## a-(Ta2O5)0.399(TeO2)0.322(HfO2)0.28
ML-r2SCAN+rVV10 results
remark: a learned potential made the glass
Young modulus: 85 GPa

## amorphous 67SiO2-28.3GeO2-4.7P2O5 (mol%)
ML-r2SCAN+rVV10 results
remark: a learned potential made the glass
Young modulus: 60 GPa